NaLi2LaP2 (P-3m1, no. 164) | ML-r2SCAN meta-GGA | effective mass of holes: 0.52 m0
VRh3 deposited on GaSb(110) | ML-r2SCAN meta-GGA | energy per unit interface area: 0.33 J m⁻²
Ti5VMn4 (P-42_1m, no. 113) | ML-r2SCAN meta-GGA | predicted E_gap: 0.00 eV
ScVTc2 (Fm-3m, no. 225) | ML-r2SCAN meta-GGA | shear modulus G: 63 GPa
X1-La2SiO5(100)/monoclinic Sc2Si2O7(010) junction | ML-r2SCAN+rVV10 with HSE06 band edges | valence band lineup (La2SiO5 measured from Sc2Si2O7): 0.31 eV
LuHfF7 (Cmmm, no. 65) | ML-r2SCAN meta-GGA (remark: without LO-TO splitting) | highest Γ-point phonon frequency: 652 1/cm
MgB2O4 (R-3, no. 148) | ML-HSE06 hybrid DFT | predicted E_gap: 8.22 eV
amorphous Ge14Sb14Te24Se48 | ML-r2SCAN+D3 (remark: a learned potential made the glass) | energy of formation: -0.09 eV per atom
BiAlTe (Pnma, no. 62), pair of Bi_Te and Te_Bi antisite defects, charge: 0 | ML-r2SCAN+rVV10 | formation energy of a close antisite pair: 0.67 eV
a-La0.56Mg0.44O0.5N0.52 | ML-r2SCAN+rVV10 (remark: a learned potential made the glass) | formation energy E_f: -2.12 eV per atom
La3BCCl3 (P2_1/m, no. 11) | ML-r2SCAN meta-GGA | predicted E_gap: 0.00 eV
Sr2AcZn4As4N (P-3m1, no. 164) | ML-r2SCAN meta-GGA | high-frequency dielectric constant ε_∞ (r2SCAN): 10.7
SmHf4Zr4FeS16 (P-4m2, no. 115) | ML-r2SCAN meta-GGA (remark: 4f levels left out) | predicted E_gap: 0.00 eV
Sr4MnFe2O8 (P21) | ML-r2SCAN meta-GGA (remark: without LO-TO splitting) | highest Γ-point phonon frequency: 697 1/cm
GeH4HoBr3 (Fdd2) | ML-HSE06 hybrid DFT (remark: 4f levels left out) | predicted E_gap: 4.67 eV
Ta6NiRu (Pm-3, no. 200), (100)-oriented surface | ML-RPBE | RPBE-calculated adsorption energy E_ads for OH: -1.67 eV
film of cubic MgAu(111) on orthorhombic CuSbS2(001) | ML-r2SCAN+rVV10 (remark: this method failed a lab check) | ideal work of separation: 1.10 J m⁻²
LaB2O4Cl (P-1) | ML-r2SCAN+rVV10 | conduction-band effective mass: 20.1 m0
YMg3Sc4AgGe3Au4 (P-4m2) | ML-r2SCAN meta-GGA | shear modulus G: 41.0 GPa
Pd(111) on top of C-terminated tungsten carbide-structured MoC(0001) | ML-r2SCAN+rVV10 (remark: this method failed a lab check) | ideal work of separation: 4.94 J m⁻²
Ca3Al30Ir6Au (Cmcm, no. 63) | ML-r2SCAN meta-GGA | shear modulus G: 73 GPa
Rh8PdCu (P4/m), neutral Cu vacancy, Cu-rich | ML-r2SCAN+rVV10 | defect formation enthalpy ΔH_f: 1.69 eV
a-Si0.52Ta0.33Al0.15O1.045N0.697 | an ML model of a learned potential | mass density (ρ): 4.70 g/cm^3
Rb6TeO6 (R-3, no. 148), (2-1-13)-oriented surface | ML-r2SCAN meta-GGA | ionisation energy: 2.43 eV
Ba2CdMg3F12 (R-3m, no. 166) | ML-r2SCAN meta-GGA | shear modulus G: 30.2 GPa
Tl2Ge2O7 (Fd-3m, no. 227) | ML-r2SCAN meta-GGA | mean κ_lat at 300 K with no phonon–isotope scattering (r2SCAN phonon BTE): 3.4 W/mK
a-(Al2O3)0.352(B2O3)0.248(TiO2)0.4 | ML-r2SCAN meta-GGA (remark: a learned potential made the glass) | static relative permittivity ε_r: 9.7
LiSi3N4 (Cm, no. 8) | ML-r2SCAN meta-GGA | predicted E_gap: 3.66 eV
Pb0.5Sr0.5TiO3/SrHfO3 heterojunction on BaSn0.5Ge0.5O3(001) | an ML model of a dielectric-dependent hybrid + SOC (remark: this method failed a lab check) | conduction band lineup (SrHfO3 measured from Sr0.5Pb0.5TiO3): 2.30 eV
Ti4CuZnC2 (P-6m2, no. 187), (10-10)-oriented surface | ML-r2SCAN meta-GGA | WF: 3.73 eV
BaNdCuSe3 (Cmcm, no. 63), for T = 300 K | ML-r2SCAN+rVV10 | isotope-pure lattice thermal conductivity (LTC): 1.74 W/mK
amorphous Ge87Sc13 oxynitride with 40% N | ML-r2SCAN meta-GGA (remark: a learned potential made the glass) | predicted band gap including tail states: 2.65 eV